Surrogate-model predictions

{"formula": "monoclinic HfO2", "sg": "P21/c", "case": "Nb–W defect pair (Nb_Hf–W_Hf)", "xc": "ML-predicted HSE06", "E_bind (energy cost of separating the pair) for Nb_Hf^+ + W_Hf^+ -> (Nb_Hf-W_Hf)^2+ [eV]": -0.11}
{"formula": "hexagonal La2O3", "sg": "P-3m1", "case": "In–K defect pair (In_La–K_i)", "xc": "ML-predicted HSE06", "E_bind (energy cost of separating the pair) for Fermi energy at mid-gap [eV]": 0.42}
{"formula": "4H-SiC", "sg": "P63mc", "case": "As–Sc defect pair (As_C–Sc_Si)", "xc": "ML-predicted HSE06", "E_bind (energy cost of separating the pair) for neutral pair from neutral constituents [eV]": 3.24}
{"formula": "rutile SnO2", "sg": "P42/mnm", "case": "C–Zr defect pair (C_Sn–Zr_Sn)", "xc": "estimated HSE06", "E_bind (energy cost of separating the pair) for neutral pair from neutral constituents [eV]": 0.43}